compound & space group & case & method & remark & result \\
\hline
La2TlVO6 & P43 & - & ML-r2SCAN+U & - & shear modulus 27.9 GPa \\
Sr4RaBa3S8 & Pm, monoclinic & - & ML-r2SCAN+rVV10, without spin-orbit coupling, over all directions & - & mean electron effective mass 0.46 electron masses \\
MgZr4S8 & C2/m & (001) surface & ML-r2SCAN & - & work function 3.89 eV \\
amorphous Ge–As–Sb–Te (24 at.% Ge, 43 at.% As, 21 at.% Sb and 12 at.% Te) & - & - & ML-r2SCAN+D3 & a learned potential made the glass & formation energy 0.06 eV/atom \\
YAuSe2 & Pbcm & (001) surface, from the bulk band edges & ML-r2SCAN+rVV10 & - & ionization potential 5.90 eV \\
amorphous silicon tantalum lanthanum oxynitride (Si0.49Ta0.28La0.23O1.848N0.118) & - & - & an ML model of a learned potential & - & density 4.89 g/cm³ \\
Os3TiZrSc & P4mm, tetragonal & - & ML-r2SCAN & - & plasma frequency 5.52 eV \\
AuOF & R-3, rhombohedral & sulfur substitutional on oxygen & ML-r2SCAN with HSE06 band edges & further charges may be stable & transition level above valence band (+1/0) 0.50 eV \\
In0.25Al0.75As0.375Sb0.625–InAlAs (In fraction 0.3125) heterointerface, pseudomorphic on AlAs0.1875Sb0.8125(001) & - & - & ML-HSE06 with spin–orbit coupling & this method failed a lab check & hole barrier from the first layer into the second 0.28 eV \\
CoSi/BeTe(001) & - & - & ML-r2SCAN & - & interface energy 2.08 J/m² \\
orthorhombic CrB(010) on top of tetragonal Ba2SnO4(001) & - & - & ML-r2SCAN+rVV10 & this method failed a lab check & work of separation 1.14 J/m² \\
cubic CrN(100) contacted by hexagonal Ti2GaC(0001) & - & - & ML-r2SCAN+rVV10 with HSE06 band edges & this method failed a lab check & electron barrier 0.34 eV \\
Ti5Sn3W2O22 & Fddd & (111) surface & an ML model of the study of adsorption in HSE06+D4 (starting from r2SCAN's structures) & - & adsorption energy of F by HSE06+D4 1.30 eV \\
Cmc21 BaZnF4(010) on R-3m CdCN2(11-20), fit 3 & - & - & ML-r2SCAN+rVV10 with HSE06 band edges & - & valence offset (film less substrate) -3.68 eV \\
Al2GeO5 & Imm2 & - & ML-r2SCAN & - & electronic permittivity by r2SCAN 3.06 \\
monolayer SnSe2 on Zn(0001) & - & - & ML-r2SCAN+rVV10 & - & unrelaxed work of separation 0.65 J/m² \\
amorphous Sn0.58Te0.42Ox & - & - & ML-r2SCAN+rVV10 & a learned potential made the glass & Young's modulus 79 GPa \\
CoV7Nb4Se15S7 & P3m1, trigonal & - & ML-r2SCAN+rVV10 & - & shear modulus 28.0 GPa \\
amorphous Sb50Ga8S42 & - & - & ML-r2SCAN+rVV10 & a learned potential made the glass & formation energy -0.19 eV/atom \\
YSc2Te2S & C2/m & - & ML-r2SCAN & - & resistivity at 300 K 95 μΩ cm \\
In0.9375Ga0.0625As0.875P0.125–InGaP (In fraction 0.3125) heterointerface, pseudomorphic on GaAs(001) & - & - & ML-HSE06 with spin–orbit coupling & this method failed a lab check & hole barrier from the first layer into the second 0.66 eV \\
TiInC & P-4m2, tetragonal & - & ML-r2SCAN & - & estimated band gap 0.00 eV \\
MgNi2O4 & I41/a & - & ML-r2SCAN & - & static dielectric constant 11.7 \\
Ta5Si3/InAlAs2(110) & - & - & ML-r2SCAN with HSE06 band edges & this method failed a lab check & electron barrier 0.45 eV \\
Mn9Pm7O28 & Cm, monoclinic & - & ML-r2SCAN+U & 4f levels left out & estimated band gap 0.81 eV \\
gold in nickel at 700 K & - & - & ML-r2SCAN & - & free energy of segregation to grain boundaries -0.60 eV \\
La3Pt8Ga3 & C2/m & - & ML-r2SCAN & - & estimated band gap 0.00 eV \\
Ag2Te3O8 & P21/c, monoclinic & oxygen self-interstitial, under the most favorable growth conditions for the defect & ML-r2SCAN with HSE06 band edges & further charges may be stable & formation energy with Fermi level in mid gap 1.14 eV \\
cubic ZrOS & - & yttrium substitutional on zirconium & ML-r2SCAN with HSE06 band edges & further charges may be stable & transition level above valence band (+1/0) 0.26 eV \\
amorphous silicon yttrium boron oxynitride (Si0.58Y0.23B0.19O0.971N0.546) & - & - & ML-r2SCAN+rVV10 & a learned potential made the glass & Young's modulus 109 GPa \\
CaZn(CN2)2 & Pbca & (120) surface & ML-r2SCAN+rVV10 & - & surface energy 0.71 J/m² \\
ZnCuF5 & P21/c, monoclinic & - & ML-r2SCAN+U & - & formation energy -2.00 eV per atom \\